| Compound | Space group | Functional | Phonon-limited resistivity at 300 K [μΩ cm] |
|---|---|---|---|
| SrIrAg | P213 | ML-r2SCAN | 42.2 |
| Ni5 Rh2 Sb2 Se10 | Cmmm, No. 65 | ML-PBEsol + SOC | 84 |
| Se2 Sn3 | P-3m1, No. 164 | ML-r2SCAN | 80 |
| C2 N1 Ti4 | P3_121, No. 152 | ML-r2SCAN | 40.3 |
| As2 Cu1 Re1 | P4/nbm, No. 125 | ML-r2SCAN | 39.6 |
| Ta4Co2Ag5Au5 | Pm | ML-r2SCAN | 39.1 |
| MgNi2 | P63/mmc | ML-PBEsol | 13.4 |
| Al3 Si2 Y2 | C2/m, No. 12 | ML-r2SCAN | 15.3 |
| Ca1 Gd1 Tl2 | Amm2, No. 38 | ML-PBEsol + SOC | 66 |
| Au1 La1 Sn1 | P-62m, No. 189 | ML-PBEsol + SOC | 66 |
| Ba1 Ni1 Pd1 | P-62m, No. 189 | ML-r2SCAN | 53 |
| Be6 Ge4 Hf1 | R-3m, No. 166 | ML-r2SCAN | 26.6 |
| CrSe | P63/mmc | ML-PBEsol | 50 |
| Hf3 S4 | P6_3/m, No. 176 | ML-r2SCAN | 64 |
| Ga1 N3 Zn3 | R3m, No. 160 | ML-PBEsol | 46.2 |
| Co1 Ni2 Si1 | Pmc2_1, No. 26 | ML-r2SCAN | 28.9 |
| B1 Ga1 Sc1 | P-3m1, No. 164 | ML-r2SCAN | 23.1 |
| Bi32 Ge1 Si3 Zn8 | P4/nmm, No. 129 | ML-PBEsol | 73 |
| Au4 Fe2 Mg13 Rh2 | P-3m1, No. 164 | ML-r2SCAN | 27.4 |
| B3 Fe1 Ta1 | Cmcm, No. 63 | ML-r2SCAN | 21.1 |
| In1 Sc1 Zr1 | P-6m2, No. 187 | ML-r2SCAN | 48 |
| Al1 Au7 Ge7 Sc1 Sm7 | Amm2, No. 38 | ML-r2SCAN | 74 |
| Al1 Ir1 Mg1 Pd1 | F-43m, No. 216 | ML-r2SCAN | 6.4 |
| Os1 Sc1 W1 | Imma, No. 74 | ML-r2SCAN | 30.6 |